Zn8RuMg3 [P3m1, trigonal] by ML-DFT-r2SCAN → predicted electronic band gap 0.0 eV
ZrRu (110)/monoclinic Al2O3 (100) junction by ML-r²SCAN+rVV10 (remark: this method failed a lab check) → work of separation W_sep 1.1 J/m^2
HfC (100)/Pd2Si (0001) junction by ML-r²SCAN+rVV10 (remark: this method failed a lab check) → work of separation W_sep 2.6 J/m^2
TaWS4 [Pbcm], (001) surface by ML-DFT-r2SCAN → electron work function 6.0 eV
Ga3Pd12Nb [P4/mmm, tetragonal] by ML-DFT-r2SCAN → shear modulus G 60 GPa
Pt (111)/V3Sb (110) junction by ML-r²SCAN+rVV10 (remark: this method failed a lab check) → work of separation W_sep 6.3 J/m^2
gallium monophosphide [P6_3mc, hexagonal], Ni dopant on a Ga site, optimal growth conditions for forming the defect by ML-r²SCAN with HSE06 band edges (remark: further charges may be stable) → defect formation energy E^f for a mid-gap Fermi level 1.2 eV
BeNaP [P-1, triclinic] by ML-r²SCAN+rVV10 (remark: without LO-TO splitting) → highest phonon wavenumber at q = 0 (without LO–TO splitting) 695 cm^-1
Ga2AsSb/a-Al0.5Y0.5O1.09N0.27 interface by ML-r²SCAN with hybrid band edges (remark: a learned potential made the glass; this method failed a lab check) → conduction band discontinuity (Al0.5Y0.5O1.09N0.27 relative to Ga2AsSb) 2.2 eV
c-BN (001) contacted by AuSb2 by ML-r²SCAN with HSE06 band edges (remark: this method failed a lab check) → electron Schottky barrier 3.1 eV
NaTa0.25Nb0.75O3/KTa0.5Nb0.5O3 heterojunction on YScO3(001) by an ML model of a dielectric-dependent hybrid + SOC (remark: this method failed a lab check) → conduction band discontinuity ΔEc (positive if higher in KTa0.5Nb0.5O3) -0.1 eV
Al2ScMgO4 [Imma, orthorhombic], neutral Sc vacancy, Sc-rich conditions by ML-DFT-r2SCAN → ΔEf 1.2 eV
β-Al0.5In0.5GaO3/β-(Al0.75Ga0.25)2O3 heterojunction on β-Sc2O3(010) by an ML model of a dielectric-dependent hybrid + SOC (remark: this method failed a lab check) → conduction band discontinuity ΔEc (positive if higher in β-Al1.5Ga0.5O3) 1.5 eV
MgC2O2N2H6I2 [P-1, triclinic] by ML-r²SCAN and r²SCAN+rVV10 → ε∞ 2.9
Sn4Ni9Ga2Nb3 [Cmcm, orthorhombic] by ML-DFT-r2SCAN → ħω_p 2.3 eV
MgCu2 (111)/cubic GeTe (111) junction by ML-r²SCAN+rVV10 (remark: this method failed a lab check) → work of separation W_sep 1.6 J/m^2
(111)-oriented Ga2LaSr surface [P2_1/m, monoclinic] by an ML model of the study of adsorption in HSE06 (starting from r²SCAN's structures) → HSE06 adsorption energy of CO -1.2 eV
(111)-oriented LiBrF4 surface [I4/mcm, tetragonal] by ML-DFT-r2SCAN → E_vac − E_VBM 8.0 eV
SnNi3Sr2Ra9O15 [Cm, monoclinic], absolute temperature 300 K by ML-r²SCAN+U → lattice thermal conductivity κ_pure of isotopically pure material 1.3 W/(m·K)
Y2O3-P2O5-CaO-La2O3 glass (molar ratio 48.2:22.3:21.4:8) by ML-r²SCAN+rVV10 (remark: a learned potential made the glass) → density (d) 4.5 g/cm3
(021)-oriented Cu3AsSeTe3 surface [Cm, monoclinic] by ML-DFT-r2SCAN → E_surf 0.3 J/m^2
C4H8N2NiO6 [P2_1/c, monoclinic] by ML-r²SCAN+U → electron effective mass 11 m_0
SnGa3Pt4Zr4Li3 [Cm, monoclinic] by ML-r²SCAN+rVV10 → incompressibility 141 GPa
P4/mmm CuAu(110) on Ibam Ba2ZnBi2(010) by ML-r²SCAN+rVV10 with HSE06 band edges (remark: this method failed a lab check) → electron Schottky barrier 0.1 eV
Al3NaAs2Se2 [P312, trigonal] by ML-DFT-r2SCAN → static εr 10
Re2YSiC [Cmcm, orthorhombic] by ML-r²SCAN+rVV10 → E_f -0.5 eV per atom
La0.66Ca0.34O0.47N0.57 glass by ML-DFT-r2SCAN (remark: a learned potential made the glass) → static relative permittivity 25
As44Te43Ge13 glass by an ML model of a learned potential → mass per unit volume 5.1 g/cm3
Pm-3m SrTiO3(100) on P63/mmc Ru(10-10) by ML-r²SCAN+rVV10 (remark: this method failed a lab check) → work of separation W_sep 2.4 J/m^2
(311)-oriented HoNa3Br6 surface [Cm, monoclinic], from the bulk band edges by ML-r²SCAN+rVV10 (remark: 4f levels left out) → E_vac − E_VBM 7.4 eV
Ga3In2La4Ca4B3 [P6_3/mmc, hexagonal] by ML-DFT-r2SCAN → ρ(300 K) 164 micro-ohm cm
Ti2Hg3W2O12 [P1], interstitial W by ML-r²SCAN with HSE06 band edges (remark: further charges may be stable) → E(-/0) - E_VBM 2.6 eV